Machine-learning estimates for real and hypothetical materials (not simulated directly).

At the ML-DFT-r2SCAN level, Pd in the Al matrix (T = 400 K) shows a grain boundary segregation free energy of -0.40 eV.
According to ML-DFT-r2SCAN, La in the Pd matrix (T = 550 K) has a grain boundary segregation free energy of -0.96 eV.